# ML estimates for real and hypothetical materials (not calculations)

ML-r2SCAN+U predicts that NpMo2RuO10 in P1 has a bulk modulus of 49.8 GPa.
ML-DFT-r2SCAN gives LuHfVN₄ (lutetium hafnium vanadium nitride) in P2₁, monoclinic a bulk modulus of 172 GPa.
ML-DFT-r2SCAN predicts that Mg₃Mn₄Sn intermetallic in P4/nmm, tetragonal has a bulk modulus of 57 GPa.
ML-DFT-r2SCAN predicts that SrZn₂Ag₂Pt₆W₂ in Pnma, orthorhombic has a bulk modulus of 158 GPa.
ML-r2SCAN+U predicts that Na₅Co₃F₁₂ (sodium cobalt fluoride) in P1̄, triclinic has a bulk modulus of 55 GPa.
ML-DFT-r2SCAN gives La(SF₄)Cl in R3m, rhombohedral a bulk modulus of 41.0 GPa.
ML-DFT-r2SCAN predicts that AlTiGeF9 in F23 has a bulk modulus of 28.2 GPa.
ML-DFT-r2SCAN predicts that CsEuMo₂O₈ (cesium europium molybdenum oxide) in R3, rhombohedral has a bulk modulus of 35.3 GPa.